Machine-learning estimates, not calculations

According to ML-predicted r2SCAN meta-GGA, Sn migration by the vacancy mechanism in MgO (space group Fm-3m) (rock-salt, on Mg's site, paired with a vacancy of Mg, charge -2) has a migration barrier of 2.48 eV.
According to ML-r2SCAN meta-GGA, diffusion of interstitial N in fluorite-type CaF2 (space group Fm-3m) (q = +3) has a migration barrier of 0.92 eV.
According to surrogate r2SCAN meta-GGA, diffusion of interstitial Mo in AlAs (q = +2) has a migration barrier of 1.36 eV.
According to surrogate r2SCAN meta-GGA, diffusion of interstitial P in bixbyite Y2O3 (space group Ia-3) (q = -1) has a migration barrier of 1.39 eV.